Calculated results with some random noise added

Crystal  Symmetry  System  Theory  Remark  Result
wurtzite aluminum nitride  P6$_3$mc, No. 186  N monovacancy paired with a Sc-for-Al substitution (VN–ScAl)  approximate HSE06  -  E$_b$ (positive means attraction) for Fermi energy at the conduction band edge 1.66 eV
ZB gallium arsenide  -  Zn-for-Ga substitution paired with a Be-for-Ga substitution (ZnGa–BeGa)  approximate HSE06  -  E$_b$ (positive means attraction) for neutral defects 0.1 eV
rutile tin dioxide  P4$_2$/mnm, No. 136  Sn monovacancy paired with a Sb-for-Sn substitution (VSn–SbSn)  approximate HSE06  Sb_Sn–v_Sn(+1) can rearrange into a lower defect; the host may rearrange around Sb_Sn–v_Sn(+1); Sb_Sn–v_Sn can rearrange into a lower defect; v_Sn(0) can rearrange into a lower defect; the host may rearrange around v_Sn(0); v_Sn can rearrange into a lower defect  E$_b$ (positive means attraction) for Sb$_{\mathrm{Sn}}$[+1] + V$_{\mathrm{Sn}}$[0] ⇌ (Sb$_{\mathrm{Sn}}$-V$_{\mathrm{Sn}}$)[+1] 0.44 eV
quartz (silica)  P3$_2$21, No. 154  Li interstitial paired with a Zr-for-Si substitution (Li$_{\mathrm{i}}$–Zr$_{\mathrm{Si}}$)  approximate HSE06  the host may rearrange around Zr_Si–Li_i(-1); the host may rearrange around Li_i(-1)  E$_b$ (positive means attraction) for Zr$_{\mathrm{Si}}$[0] + Li$_{\mathrm{i}}$[-1] ⇌ (Zr$_{\mathrm{Si}}$-Li$_{\mathrm{i}}$)[-1] 1.07 eV
m-zirconia  -  Ga-for-Zr substitution paired with a Ga-for-Zr substitution (GaZr–GaZr)  approximate HSE06  -  E$_b$ (positive means attraction) for Ga$_{\mathrm{Zr}}$[0] + Ga$_{\mathrm{Zr}}$[0] ⇌ (Ga$_{\mathrm{Zr}}$-Ga$_{\mathrm{Zr}}$)[0] 1.45 eV
beta-Ga2O3  C2/m  F on O's site next to interstitial O  approximate HSE06  the host may rearrange around F_O–O_i(+2)  E$_b$ (positive means attraction) for Fermi level at the host's own trapped hole's level -0.05 eV
bixbyite In2O3  Ia-3  Si on In's site next to Si on In's site  approximate HSE06  -  E$_b$ (positive means attraction) for Fermi level at the host's own trapped hole's level 0.89 eV
monoclinic hafnium oxide  P2$_1$/c, No. 14  Si-for-Hf substitution paired with a N-for-O substitution (SiHf–NO)  approximate HSE06  -  E$_b$ (positive means attraction) for N$_{\mathrm{O}}$[-1] + Si$_{\mathrm{Hf}}$[0] ⇌ (N$_{\mathrm{O}}$-Si$_{\mathrm{Hf}}$)[-1] 0.34 eV
diamond cubic silicon  Fd$\bar{3}$m, No. 227  substitutional Zn atom paired with a substitutional Zn atom (ZnSi–ZnSi)  approximate HSE06  -  E$_b$ (positive means attraction) for Zn$_{\mathrm{Si}}$[0] + Zn$_{\mathrm{Si}}$[0] ⇌ (Zn$_{\mathrm{Si}}$-Zn$_{\mathrm{Si}}$)[0] 1.79 eV
4H-SiC  P63mc  interstitial C next to interstitial F  approximate HSE06  -  E$_b$ (positive means attraction) for C$_{\mathrm{i}}$[-1] + F$_{\mathrm{i}}$[-1] ⇌ (C$_{\mathrm{i}}$-F$_{\mathrm{i}}$)[-2] 0.47 eV
hafnium silicate (HfSiO$_4$)  I4$_1$/amd, No. 141  Si-on-Hf antisite paired with a F-for-O substitution (SiHf–FO)  approximate HSE06  F_O–Si_Hf(-5) can rearrange into a lower defect; some electrons of F_O–Si_Hf(-5) may be the host's own; F_O–Si_Hf(-5) may not be converged; the host may rearrange around F_O(-1)  E$_b$ (positive means attraction) for F$_{\mathrm{O}}$[-1] + Si$_{\mathrm{Hf}}$[-2] + 2 e⁻ ⇌ (F$_{\mathrm{O}}$-Si$_{\mathrm{Hf}}$)[-5] -0.31 eV
2H-molybdenum disulfide  -  W-for-Mo substitution paired with a C-for-S substitution (WMo–CS)  approximate HSE06  -  E$_b$ (positive means attraction) for Fermi energy at the valence band edge -0.09 eV
IGZO (InGaZnO$_4$)  P2/m, No. 10  H interstitial paired with a Sn-for-Ga substitution (H$_{\mathrm{i}}$–Sn$_{\mathrm{Ga}}$), an ordered alloy  approximate HSE06  -  E$_b$ (positive means attraction) for Sn$_{\mathrm{Ga}}$[+1] + H$_{\mathrm{i}}$[+1] ⇌ (Sn$_{\mathrm{Ga}}$-H$_{\mathrm{i}}$)[+2] -0.09 eV
rhombohedral LaAlO3  R-3c  Hf on Al's site next to a vacancy of O  approximate HSE06  -  E$_b$ (positive means attraction) for Hf$_{\mathrm{Al}}$[+1] + V$_{\mathrm{O}}$[0] + 2 e⁻ ⇌ (Hf$_{\mathrm{Al}}$-V$_{\mathrm{O}}$)[-1] 1.04 eV
rutile (titanium dioxide)  -  Mg-for-Ti substitution paired with an Al-for-Ti substitution (MgTi–AlTi)  approximate HSE06  sensitive to the host's soft mode  E$_b$ (positive means attraction) for neutral defects 0.77 eV
cubic boron arsenide  F$\bar{4}$3m, No. 216  H interstitial paired with an As-on-B antisite (H$_{\mathrm{i}}$–As$_{\mathrm{B}}$)  approximate HSE06  -  E$_b$ (positive means attraction) for As$_{\mathrm{B}}$[+1] + H$_{\mathrm{i}}$[-1] ⇌ (As$_{\mathrm{B}}$-H$_{\mathrm{i}}$)[0] 1.13 eV
diamond-cubic Ge  Fd-3m  Bi on Ge's site next to interstitial H  approximate HSE06  -  E$_b$ (positive means attraction) for neutral defects 1.85 eV
θ-alumina  -  H interstitial paired with an Al monovacancy (H$_{\mathrm{i}}$–V$_{\mathrm{Al}}$)  approximate HSE06  -  E$_b$ (positive means attraction) for neutral defects 5.8 eV
alpha-calcium fluoride  -  F monovacancy paired with a F monovacancy (VF–VF)  approximate HSE06  -  E$_b$ (positive means attraction) for V$_{\mathrm{F}}$[0] + V$_{\mathrm{F}}$[+1] ⇌ (V$_{\mathrm{F}}$-V$_{\mathrm{F}}$)[+1] 0.49 eV
ordered Hf$_{0.5}$Zr$_{0.5}$O$_2$  Pc, No. 7  Y-for-Hf substitution paired with a Sr-for-Hf substitution (YHf–SrHf), an ordered alloy  approximate HSE06  the host may rearrange around Sr_Hf(+1)  E$_b$ (positive means attraction) for Sr$_{\mathrm{Hf}}$[+1] + Y$_{\mathrm{Hf}}$[-1] ⇌ (Sr$_{\mathrm{Hf}}$-Y$_{\mathrm{Hf}}$)[0] 0.14 eV
wurtzite zinc oxide  P6$_3$mc, No. 186  Sn-for-Zn substitution paired with a F-for-O substitution (SnZn–FO)  approximate HSE06  -  E$_b$ (positive means attraction) for F$_{\mathrm{O}}$[+1] + Sn$_{\mathrm{Zn}}$[+1] + e⁻ ⇌ (F$_{\mathrm{O}}$-Sn$_{\mathrm{Zn}}$)[+1] 0.66 eV
zinc-blende indium phosphide  F$\bar{4}$3m, No. 216  Zn-for-In substitution paired with a Si-for-In substitution (ZnIn–SiIn)  approximate HSE06  -  E$_b$ (positive means attraction) for Fermi energy at mid-gap 0.11 eV
cubic Y2O3  Ia-3  F on O's site next to interstitial H  approximate HSE06  -  E$_b$ (positive means attraction) for F$_{\mathrm{O}}$[0] + H$_{\mathrm{i}}$[-1] ⇌ (F$_{\mathrm{O}}$-H$_{\mathrm{i}}$)[-1] -0.11 eV
tungstenite (tungsten disulfide)  P6$_3$/mmc, No. 194  W monovacancy paired with a S monovacancy (VW–VS)  approximate HSE06  -  E$_b$ (positive means attraction) for V$_{\mathrm{S}}$[0] + V$_{\mathrm{W}}$[-2] ⇌ (V$_{\mathrm{S}}$-V$_{\mathrm{W}}$)[-2] 2.1 eV
beta-silicon nitride  -  Si-on-N antisite paired with a Hf-for-Si substitution (SiN–HfSi)  approximate HSE06  -  E$_b$ (positive means attraction) for Hf$_{\mathrm{Si}}$[-1] + Si$_{\mathrm{N}}$[-1] ⇌ (Hf$_{\mathrm{Si}}$-Si$_{\mathrm{N}}$)[-2] 0.11 eV
wurtzite beryllium oxide  -  O monovacancy paired with a B-for-Be substitution (VO–BBe)  approximate HSE06  B_Be–v_O can rearrange into a lower defect  E$_b$ (positive means attraction) for B$_{\mathrm{Be}}$[+1] + V$_{\mathrm{O}}$[0] ⇌ (B$_{\mathrm{Be}}$-V$_{\mathrm{O}}$)[+1] 0.18 eV
cubic diamond (carbon)  -  interstitial C paired with a substitutional P atom (C$_{\mathrm{i}}$–P$_{\mathrm{C}}$)  approximate HSE06  P_C–C_i(0) is lower with its parts further apart  E$_b$ (positive means attraction) for neutral defects 3.78 eV
hexagonal gallium nitride  -  interstitial N paired with a Fe-for-Ga substitution (N$_{\mathrm{i}}$–Fe$_{\mathrm{Ga}}$)  approximate HSE06  -  E$_b$ (positive means attraction) for Fermi energy at the conduction band edge 0.54 eV
cubic scandium oxide  -  H interstitial paired with the H interstitial (H$_{\mathrm{i}}$–H$_{\mathrm{i}}$)  approximate HSE06  -  E$_b$ (positive means attraction) for H$_{\mathrm{i}}$[-1] + H$_{\mathrm{i}}$[+1] ⇌ (H$_{\mathrm{i}}$-H$_{\mathrm{i}}$)[0] 0.3 eV
α-quartz GeO2  P3121  Si on Ge's site next to Y on Ge's site  approximate HSE06  Si_Ge–Y_Ge can rearrange into a lower defect; Y_Ge can rearrange into a lower defect  E$_b$ (positive means attraction) for neutral defects 0.13 eV
2H-WSe2  P63/mmc  N on Se's site next to Re on W's site  approximate HSE06  the donor level of Re_W is probably too deep  E$_b$ (positive means attraction) for neutral defects 1.08 eV
A-lanthanum oxide  -  O monovacancy paired with a La monovacancy (VO–VLa)  approximate HSE06  v_La–v_O(-5) may not be converged  E$_b$ (positive means attraction) for V$_{\mathrm{La}}$[-3] + V$_{\mathrm{O}}$[-2] ⇌ (V$_{\mathrm{La}}$-V$_{\mathrm{O}}$)[-5] -0.62 eV